We used a machine-learned model to estimate what the named method would give for every value below; these are not calculations or measurements. Some random noise has been added.

Here the complex binding energy (neutral pair from neutral constituents, isolated defects minus complex) for the (Pd$_{\mathrm{Si}}$ + Br$_{\mathrm{Si}}$) complex in Si-I is given by ML-HSE as about 2.16 eV.
The ML-HSE number for the pair binding energy for neutral pair from neutral constituents (positive means attraction) of Au on Ge's site next to Hf on Ge's site in zinc-blende SiGe (F-43m, an ordered alloy) is 0.4 eV.
ML-HSE incremental interstitial binding energy for the complex formed when the tungsten interstitial joins the Te3V complex in diamond cubic Si (Fd-3m) (remark: all defects neutral): 1.2 eV.
For reference, the ML-HSE binding energy (isolated defects minus complex) for neutral defects for a defect pair of the Na interstitial and the Ru interstitial in Ge is 1.12 eV.
As for Mg on Ge's site next to interstitial Li in diamond-cubic Ge (Fd-3m), the binding energy (positive if they attract) (between neutral defects) with ML-HSE comes out at 1.64 eV.
Result for Se on Ge's site next to Si on Ge's site in diamond-cubic Ge (Fd-3m), ML-HSE level, Eb (positive = bound) for neutral pair from neutral constituents: about 0.4 eV.
The ML-HSE result for the binding energy Eb for neutral defects (positive means attraction) of Al on Ge's site next to Y on Ge's site in diamond-cubic Ge (Fd-3m) is 0.6 eV.
For a single In3V defect in diamond cubic Si after capturing one cobalt atom in an interstitial position (remark: all defects neutral), ML-HSE gives the stepwise interstitial binding energy as 1.8 eV.
For a vacancy–lanthanum defect pair (VGe–LaGe) in zinc-blende SiGe (ordered alloy), the ML-HSE complex binding energy for neutral defects (energy cost of separating the pair) is 3.3 eV.
At the ML-HSE level, the binding energy Eb (> 0 is attractive) for neutral pair from neutral constituents for P on Si's site next to Pd on Ge's site in zinc-blende SiGe (F-43m, an ordered alloy) is 1.4 eV.
Here the attachment energy (one extra neutral interstitial joining a neutral cluster, positive if bound) for one oxygen atom in an interstitial position trapped by a vacancy decorated with four As on adjacent substitutional sites in silicon-I is given by ML-HSE as 1.1 eV.
The entry for Na$_{i}$-B$_{i}$ in zinc-blende SiGe (F$\bar{4}$3m, no. 216, chemically ordered alloy) records the ML-HSE pair binding energy (positive = bound) for neutral defects as 1.2 eV.
Property: total binding energy (neutral cluster relative to all its separate neutral parts, positive if bound); system: the Zn2AsV complex in diamond-cubic Ge; ML-HSE value: 3.5 eV.
For the Zn(Ge)–In(Si) pair in zincblende Si₀.₅Ge₀.₅ (an ordered alloy), the association energy (neutral pair from neutral constituents, positive means attraction) at the ML-HSE level of theory is 0.4 eV.
The ML-HSE value of the complex binding energy (neutral pair from neutral constituents, energy cost of separating the pair) for Y on Ge's site next to Zn on Ge's site in zinc-blende SiGe (F-43m, an ordered alloy) is about 0.7 eV.
